The numbers that follow are not calculations or measurements: all are machine-learned estimates of what the specified method would give. Some random noise has been added.

Estimated interstitial trapping energy (energy before capture minus energy after, neutral charge states throughout) for interstitial H held at the Zn3V cluster in diamond cubic Si (Fd-3m, no. 227) (surrogate HSE06): about 2.50 eV.
This section concerns Rh(111) on Li2CO3(001) (zabuyelite structure) with 0.38 ML of H trapped beneath the film (remark: not checked against measurements), whose relaxed separation energy per unit area in surrogate r2SCAN is about 0.2 J m-2.
Note on the vacancy-centred SbAsV cluster in diamond cubic Si (Fd-3m) (remark: all defects neutral): total cluster binding energy with surrogate HSE06 is 3.4 eV.
Modelling a pair made of a substitutional Cd impurity and a substitutional C impurity in diamond cubic silicon (Fd3̄m, no. 227) with surrogate HSE06, one finds that the complex binding energy for neutral pair from neutral constituents (energy released on pairing) is 0.9 eV.
The surrogate r2SCAN number for the interface segregation energy of a single As atom replacing Si at the interface that Si(111) forms with TaCr2 (remark: an idealized interface) is about -0.9 eV.
If you need the complex binding energy (neutral pair from neutral constituents, energy released on pairing) for the (Mo_Zn + W_Zn) complex in cubic zinc selenide, surrogate HSE06 gives 0.7 eV.
Q: What is the surrogate HSE06 binding energy of the complex for neutral defects (energy cost of separating the pair) for a Mn–H defect pair (Mn_Ge–H_i) in diamond-cubic Ge? A: 1.83 eV.
Density functional theory with surrogate HSE06 puts the total vacancy-dopant binding energy for a cluster of two Si and one Se substituted next to a vacancy in diamond-cubic Ge (Fd-3m) (remark: all defects neutral) at 2.7 eV.
Modelling interstitial W paired with Al incorporated on the Ga sublattice in GaP with surrogate HSE06, one finds that the binding energy Eb for neutral defects (positive = bound) is 0.24 eV.
The surrogate HSE06 number for the binding energy (neutral defects, positive = bound) of the Ti_Si-Crᵢ associate in silicon is 1.8 eV.
Density functional theory with surrogate HSE06 puts the binding energy Eb (> 0 is attractive) for neutral pair from neutral constituents for the Fe_i–Ba_Cu pair in cuprite (cuprous oxide) at about 0.9 eV.
At the surrogate HSE06 level, the binding energy (positive if they attract) (between neutral defects) for a defect pair of substitutional antimony on the silicon site and the oxygen self-interstitial (Sb_Si–O_i) in alpha-quartz silicon dioxide (P3221) is about 4.5 eV.
With surrogate HSE06, the pairing energy (> 0 is attractive) for neutral pair from neutral constituents for As on Hf's site next to Bi on O's site in HfO2 (Pca21) is about 6.1 eV.
The surrogate r2SCAN number for the relaxed separation energy per unit area of a layer of Pb(001) on a substrate of Y2SiO5(001) (X2 oxyorthosilicate structure) with 2.8 atoms/nm² of O sandwiched between them (remark: not checked against measurements) is 1.05 J m-2.
Entry for B on Ge's site next to Cr on Ge's site in diamond-cubic Ge (Fd-3m): surrogate HSE06 pair binding energy for neutral defects (energy cost of separating the pair) = 0.5 eV.
